{"formula": "RbLiF2", "sg": "Cmcm", "xc": "ML-r²SCAN+rVV10", "predicted volume deformation potential of the band gap aV [eV]": -5.52}
{"formula": "CrO3 (chromium trioxide)", "sg": "C2/m, No. 12", "xc": "ML-r²SCAN+rVV10", "predicted volume deformation potential of the band gap aV [eV]": 0.72}
{"formula": "Mn2Cr3In5Ge10O30", "sg": "I-4m2, No. 119", "xc": "ML-r²SCAN+U", "predicted volume deformation potential of the band gap aV [eV]": -0.91}
{"formula": "CaSiF6 (calcium fluorosilicate)", "sg": "Fm-3m, No. 225", "xc": "ML-r²SCAN", "predicted volume deformation potential of the band gap aV [eV]": -5.49}
{"formula": "Ba4Zr2PdPbO12", "sg": "P2_1/c, No. 14", "xc": "ML-r²SCAN", "predicted volume deformation potential of the band gap aV [eV]": -5.05}
{"formula": "C7H6Se5", "sg": "P-1, No. 2", "xc": "ML-r²SCAN+rVV10", "predicted volume deformation potential of the band gap aV [eV]": 0.78}
{"formula": "MgInON", "sg": "Pca2_1, No. 29", "xc": "ML-r²SCAN", "predicted volume deformation potential of the band gap aV [eV]": -2.84}
{"formula": "Gd2CrO6", "sg": "I-42m, No. 121", "xc": "ML-r²SCAN", "predicted volume deformation potential of the band gap aV [eV]": 0.81}
{"formula": "Ba2PdZrO6", "sg": "P2_1/c, No. 14", "xc": "ML-r²SCAN", "predicted volume deformation potential of the band gap aV [eV]": -3.94}
{"formula": "Be2Al2O5", "sg": "Cm, No. 8", "xc": "ML-r²SCAN", "predicted volume deformation potential of the band gap aV [eV]": -9.03}
{"formula": "Cs3Pb2MgF9", "sg": "P-3m1, No. 164", "xc": "ML-r²SCAN", "predicted volume deformation potential of the band gap aV [eV]": 1.67}
{"formula": "BaAg2SiO4", "sg": "I222, No. 23", "xc": "ML-r²SCAN", "predicted volume deformation potential of the band gap aV [eV]": -0.35}